Machine-learning estimates (not first-principles results)

ML-HSE06 + spin-orbit coupling predicts that In0.5625Al0.4375As0.6875Sb0.3125/AlSb, coherently strained to (001)-oriented GaSb (remark: this method failed a lab check) has a VBM of In0.5625Al0.4375As0.6875Sb0.3125 relative to AlSb of -0.11 eV.

ML-HSE06 + spin-orbit coupling predicts that GaSb0.3125P0.6875/In0.0625Al0.25Ga0.6875As, coherently strained to (001)-oriented Si0.28125Ge0.59375Sn0.125 (remark: this method failed a lab check) has a VBM of GaP0.6875Sb0.3125 relative to In0.0625Al0.25Ga0.6875As of 0.29 eV.

ML-HSE06 + spin-orbit coupling gives Al0.3125In0.6875As/AlSb0.625P0.375, coherently strained to (001)-oriented InP (remark: this method failed a lab check) a VBM of In0.6875Al0.3125As relative to AlP0.375Sb0.625 of -0.15 eV.

ML-HSE06 + spin-orbit coupling predicts that Ga0.6875In0.3125As/GaAs, coherently strained to (001)-oriented In0.1875Ga0.8125P (remark: this method failed a lab check) has a VBM of In0.3125Ga0.6875As relative to GaAs of 0.14 eV.

ML-HSE06 + spin-orbit coupling predicts that CdSe/Ga0.5625Al0.4375Sb, coherently strained to (001)-oriented Al0.875Ga0.125Sb (remark: this method failed a lab check) has a VBM of CdSe relative to Al0.4375Ga0.5625Sb of -1.27 eV.

ML-HSE06 + spin-orbit coupling predicts that ZnS0.625Se0.125Te0.25/Al0.4375Ga0.5625As0.8125Sb0.1875, coherently strained to (001)-oriented GaAs (remark: this method failed a lab check) has a VBM of ZnS0.625Se0.125Te0.25 relative to Al0.4375Ga0.5625As0.8125Sb0.1875 of -0.82 eV.

ML-HSE06 + spin-orbit coupling predicts that Al0.125Ga0.875As/GaAs on GaAs(110) (remark: this method failed a lab check) has a VBM of Al0.125Ga0.875As relative to GaAs of -0.07 eV.

ML-HSE06 + spin-orbit coupling predicts that GaP0.125As0.875/Cd0.375Zn0.625S, coherently strained to (110)-oriented Ge (remark: this method failed a lab check) has a VBM of GaAs0.875P0.125 relative to Zn0.625Cd0.375S of 1.46 eV.

ML-HSE06 + spin-orbit coupling predicts that Al0.25In0.75P/Ga0.4375In0.5625As, coherently strained to (001)-oriented GaAs (remark: this method failed a lab check) has a VBM of In0.75Al0.25P relative to In0.5625Ga0.4375As of -0.71 eV.

ML-HSE06 + spin-orbit coupling predicts that In0.8125Al0.1875As0.25P0.75/Ga0.3125In0.6875As, coherently strained to (001)-oriented InAs (remark: this method failed a lab check) has a VBM of In0.8125Al0.1875As0.25P0.75 relative to In0.6875Ga0.3125As of -0.29 eV.

ML-HSE06 + spin-orbit coupling gives Ga0.8125Al0.1875N/Zn0.625Mg0.375O, coherently strained to (0001)-oriented Mg0.3125Zn0.6875O (remark: this method failed a lab check) a VBM of Al0.1875Ga0.8125N relative to Mg0.375Zn0.625O of 0.22 eV.

ML-HSE06 + spin-orbit coupling predicts that GaSb/In0.25Al0.375Ga0.375Sb, coherently strained to (001)-oriented In0.4375Al0.5625Sb (remark: this method failed a lab check) has a VBM of GaSb relative to In0.25Al0.375Ga0.375Sb of 0.24 eV.

ML-HSE06 + spin-orbit coupling gives Mg0.125Zn0.875Te/GaSb, coherently strained to (001)-oriented GaSb (remark: this method failed a lab check) a VBM of Zn0.875Mg0.125Te relative to GaSb of -0.83 eV.

ML-HSE06 + spin-orbit coupling predicts that Ga0.625In0.375As/GaSb0.8125As0.1875, coherently strained to (001)-oriented InP (remark: this method failed a lab check) has a VBM of In0.375Ga0.625As relative to GaAs0.1875Sb0.8125 of -0.63 eV.

ML-HSE06 + spin-orbit coupling predicts that In0.5Ga0.5P/In0.4375Al0.25Ga0.3125As0.125P0.875 on In0.125Ga0.875P(001) (remark: this method failed a lab check) has a VBM of In0.5Ga0.5P relative to In0.4375Al0.25Ga0.3125As0.125P0.875 of 0.04 eV.

ML-HSE06 + spin-orbit coupling predicts that Ga0.3125In0.6875As/GaSb, coherently strained to (001)-oriented GaAs (remark: this method failed a lab check) has a VBM of In0.6875Ga0.3125As relative to GaSb of -0.87 eV.

ML-HSE06 + spin-orbit coupling predicts that CdSe/Mg0.4375Cd0.5625Se, coherently strained to (110)-oriented GaSb (remark: this method failed a lab check) has a VBM of CdSe relative to Cd0.5625Mg0.4375Se of 0.31 eV.

ML-HSE06 + spin-orbit coupling predicts that Ga0.625Al0.375Sb/Al0.1875In0.8125P, coherently strained to (001)-oriented GaAs (remark: this method failed a lab check) has a VBM of Al0.375Ga0.625Sb relative to In0.8125Al0.1875P of 1.44 eV.

ML-HSE06 + spin-orbit coupling gives Mg0.5Hg0.5Se/Al0.0625In0.9375As, coherently strained to (001)-oriented In0.625Al0.375As (remark: this method failed a lab check) a VBM of Hg0.5Mg0.5Se relative to In0.9375Al0.0625As of -0.81 eV.

ML-HSE06 + spin-orbit coupling predicts that AlSb0.375As0.625/In0.5625Ga0.4375As0.0625P0.9375, coherently strained to (001)-oriented In0.25Al0.75P (remark: this method failed a lab check) has a VBM of AlAs0.625Sb0.375 relative to In0.5625Ga0.4375As0.0625P0.9375 of 0.57 eV.

ML-HSE06 + spin-orbit coupling predicts that Ga0.5In0.5As/Al0.4375In0.5625As, coherently strained to (001)-oriented In0.375Al0.625As (remark: this method failed a lab check) has a VBM of In0.5Ga0.5As relative to In0.5625Al0.4375As of 0.21 eV.

ML-HSE06 + spin-orbit coupling predicts that Mg0.875Cd0.125S/In0.25Ga0.75As0.375P0.625, coherently strained to (001)-oriented GaP0.9375Sb0.0625 (remark: this method failed a lab check) has a VBM of Cd0.125Mg0.875S relative to In0.25Ga0.75As0.375P0.625 of -2.11 eV.

ML-HSE06 + spin-orbit coupling predicts that In0.8125Al0.1875As0.625Sb0.375/Ga0.5625Al0.4375As, coherently strained to (001)-oriented GaP (remark: this method failed a lab check) has a VBM of In0.8125Al0.1875As0.625Sb0.375 relative to Al0.4375Ga0.5625As of 1.02 eV.

ML-HSE06 + spin-orbit coupling gives Al0.8125In0.1875Sb/AlSb, coherently strained to (110)-oriented GaSb (remark: this method failed a lab check) a VBM of In0.1875Al0.8125Sb relative to AlSb of 0.17 eV.